Rough figures, taken from calculations and perturbed at random

Calculations on the lanthanum-tin pair (La(Hf)–Sn(Hf)) in monoclinic hafnium oxide with approximate HSE06 hybrid DFT (remark: the host may rearrange around La_Hf–Sn_Hf(+1)) yield a transition level above valence band (+2/+1) of -0.1 eV.
Calculations on C on N's site in β-Si3N4 in P63/m with approximate HSE06 hybrid DFT yield a transition level above valence band (0/-1) of 1.7 eV.
Calculations on the titanium-carbon pair (Ti(Si)–C(i)) in 4H-silicon carbide with approximate HSE06 hybrid DFT yield a transition level above valence band (-1/-2) of 2.55 eV.
Calculations on the beryllium-beryllium pair (Be(B)–Be(B)) in h-boron nitride in P63/mmc, No. 194 with approximate HSE06 hybrid DFT yield a transition level above valence band (-1/-2) of 2.49 eV.
Calculations on the calcium-vacancy pair (Ca(Al)–V(N)) in w-aluminum nitride with approximate HSE06 hybrid DFT yield a transition level above valence band (+2/+1) of 1.89 eV.
Calculations on the nitrogen-vacancy pair (N(O)–V(La)) in rhombohedral lanthanum aluminate in R-3c, No. 167 with approximate HSE06 hybrid DFT yield a transition level above valence band (+2/+1) of 0.98 eV.